Output of a DFT surrogate for real and hypothetical materials (not calculations)

We ran ML-r2SCAN+U on Sr2CoTeO6 (R3) (evaluated at temperature T = 300 K) and found that its monoisotopic lattice thermal conductivity is 2.4 W m⁻¹ K⁻¹.

When Ga3AsS3 (P321) (at 300 K) is calculated with ML-r2SCAN+rVV10, the monoisotopic lattice thermal conductivity is 10 W m⁻¹ K⁻¹.

We ran ML-r²SCAN on Sr3Y3TaSi2O14 (P321) (evaluated at temperature T = 300 K) and found that its monoisotopic lattice thermal conductivity is 1.4 W m⁻¹ K⁻¹.

When Ga3Se4 (P2/m) (evaluated at temperature T = 300 K) is calculated with ML-r2SCAN+rVV10, the monoisotopic lattice thermal conductivity is 2.3 W m⁻¹ K⁻¹.